Surrogate-model predictions for real and hypothetical materials

RbTbO2 (R-3m) by ML-r2SCAN shifted to the HSE06 gap → refractive index n$_{c}$ at 589 nm 1.83
Mg$_{2}$CoCl$_{6}$ (P$\bar{3}$1m) by ML-r2SCAN+U+rVV10 shifted to the HSE06 gap → refractive index n$_{c}$ at 589 nm 1.74
PaGeS4Cl (C2/m) by ML-r2SCAN shifted to the HSE06 gap → refractive index n$_{c}$ at 589 nm 2.83
MgInGaO4 (R3m) by ML-r2SCAN shifted to the HSE06 gap → refractive index n$_{c}$ at 589 nm 1.87
CdInAlTe$_{4}$ (I$\bar{4}$) by ML-r2SCAN+rVV10 shifted to the HSE06 gap → refractive index n$_{c}$ at 589 nm 3.25
Sr$_{3}$YO$_{6}$ (Pmn2$_{1}$) by ML-r2SCAN shifted to the HSE06 gap → refractive index n$_{c}$ at 589 nm 2.05
YMnInBr$_{6}$ (P$\bar{3}$1c) by ML-r2SCAN+U shifted to the HSE06 gap → refractive index n$_{c}$ at 589 nm 2.03
Ba$_{4}$Na$_{3}$Al$_{4}$H$_{23}$ (Pna2$_{1}$) by ML-r2SCAN shifted to the HSE06 gap → refractive index n$_{c}$ at 589 nm 1.92
KSnSb4 (Pnma) by ML-r2SCAN+rVV10 shifted to the HSE06 gap → refractive index n$_{c}$ at 589 nm 4.07
TlAgUSe$_{3}$ (Cmcm) by ML-r2SCAN+rVV10 shifted to the HSE06 gap → refractive index n$_{c}$ at 589 nm 3.21
La(SO$_{4}$)(OH) (C2/c) by ML-r2SCAN+U shifted to the HSE06 gap → refractive index n$_{c}$ at 589 nm 1.68
GdYTl$_{2}$Cd$_{3}$Te$_{7}$ (Cmm2) by ML-r2SCAN+rVV10 shifted to the HSE06 gap → refractive index n$_{c}$ at 589 nm 3.55
K2LaAcSe4 (P2/m) by ML-r2SCAN+rVV10 shifted to the HSE06 gap → refractive index n$_{c}$ at 589 nm 2.29
RbTl$_{2}$InF$_{6}$ (R$\bar{3}$m) by ML-r2SCAN shifted to the HSE06 gap → refractive index n$_{c}$ at 589 nm 1.65
Cd4ZnTe5 (I-4) by ML-r2SCAN shifted to the HSE06 gap → refractive index n$_{c}$ at 589 nm 3.04
TiHfO4 (I41md) by ML-r2SCAN+U shifted to the HSE06 gap → refractive index n$_{c}$ at 589 nm 2.38